Surrogate-model predictions

crystal, method, remark, W_sep [J m-2]
PdAs2(100) [Pa-3] grown on KCl(100) [Fm-3m], ML-estimated r2SCAN+rVV10, this method failed a lab check: work of separation, 0.32
HfN(100) [Fm-3m] grown on Al2O3(100) [C2/m], ML-estimated r2SCAN+rVV10, this method failed a lab check: work of separation, 0.77
Rh2S3(100) [Pbcn] grown on LiAlSi(100) [F-43m], ML-estimated r2SCAN+rVV10, -, 2.6
F-43m Li2AgSb(110) on Fd-3m MgAl2O4(110), ML-estimated r2SCAN+rVV10, -, 1.16
MnIr(110) [P4/mmm] grown on BeO(10-10) [P6_3mc], ML-estimated r2SCAN+rVV10, this method failed a lab check: work of separation, 1.42
Pnma InSbS3(001) on Pnma GeSe(100), ML-estimated r2SCAN+rVV10, -, 0.28
Na2S(110) [Fm-3m] grown on SiGe(110) [F-43m], ML-estimated r2SCAN+rVV10, -, 0.93
TaB(001) [Cmcm] grown on YOF(0001) [R-3m], ML-estimated r2SCAN+rVV10, this method failed a lab check: work of separation, 0.87
TiAlN2(001) [P4/mmm] [rock salt (100)] grown on CoSi2(110) [Fm-3m], ML-estimated r2SCAN+rVV10, -, 2.49
Cmcm HfSi2(021) on Fd-3m Ge(110), ML-estimated r2SCAN+rVV10, this method failed a lab check: work of separation, 1.82
Co(111) [Fm-3m] grown on SrV2O6(100) [Pnma], ML-estimated r2SCAN+rVV10, this method failed a lab check: work of separation, 0.65
MnPt(101) [P4/mmm] grown on RbLaS2(10-14) [R-3m], ML-estimated r2SCAN+rVV10, this method failed a lab check: work of separation, 1.09
R-3m RbTbSe2(0001) on R3m Sb2TeSe2(0001), ML-estimated r2SCAN+rVV10, -, 0.31
Ti5Si3(10-11) [P6_3/mcm] grown on CaMg2Sb2(10-11) [P-3m1], ML-estimated r2SCAN+rVV10, this method failed a lab check: work of separation, 1.52
Si-terminated RuSi(111) (caesium chloride structure)–RuAl(110) interface, ML-estimated r2SCAN+rVV10, "this method has passed no lab check, and failed one on pairs that react", 3.92
CuAl2(110) [I4/mcm] grown on PbS(100) [Fm-3m], ML-estimated r2SCAN+rVV10, this method failed a lab check: work of separation, 1.04
Fm-3m Co2FeAl(100) on Fd-3m SrPd2(110), ML-estimated r2SCAN+rVV10, -, 2.71
Fddd Ag2SO4(011) on Pm-3m KMgF3(100), ML-estimated r2SCAN+rVV10, -, 0.7
P63/mmc Ru(10-10) on Pm-3n Mo3Ga(110), ML-estimated r2SCAN+rVV10, -, 5.46
Pm-3n Mo3Si(100) on I4/mcm Fe2B(101), ML-estimated r2SCAN+rVV10, -, 4.06
P63/mmc Be(0001) on C2/m CoGe(001), ML-estimated r2SCAN+rVV10, -, 3.18
Pm-3m ScPt3(111) on P212121 ZnO2H2(010), ML-estimated r2SCAN+rVV10, this method failed a lab check: work of separation, 1.6
MoO2(100) (tugarinovite structure)–Cd(0001) interface, ML-estimated r2SCAN+rVV10, "this method has passed no lab check, and failed one on pairs that react", 0.74
Fm-3m Na2O(110) on Fd-3m La2Hf2O7(110), ML-estimated r2SCAN+rVV10, -, 1.25
NdHg(100) [Pm-3m] grown on TaO2(100) [P4_2/mnm], ML-estimated r2SCAN+rVV10, -, 2.1
Zn(0001) [P6_3/mmc] grown on NaInSe2(01-12) [R-3m], ML-estimated r2SCAN+rVV10, this method failed a lab check: work of separation, 0.35
R-3 CaSnO3(0001) on P63/mmc MoS2(0001), ML-estimated r2SCAN+rVV10, -, 0.46
YbIn(100) [Pm-3m] grown on NbSi2(10-10) [P6_222], ML-estimated r2SCAN+rVV10, -, 2.41
BaCu2O2(001) [I4_1/amd] grown on CaSnO3(010) [Pnma], ML-estimated r2SCAN+rVV10, -, 2.57
Pm-3m HfRu(110) on Pnnm PtO2(100), ML-estimated r2SCAN+rVV10, this method failed a lab check: work of separation, 5.23
OsB2(110) (ruthenium diboride structure)–Zn(0001) interface, ML-estimated r2SCAN+rVV10, "this method has passed no lab check, and failed one on pairs that react", 1.98
Nb4AlC3(0001) [P6_3/mmc] grown on Si(110) [Fd-3m], ML-estimated r2SCAN+rVV10, this method failed a lab check: work of separation, 3.93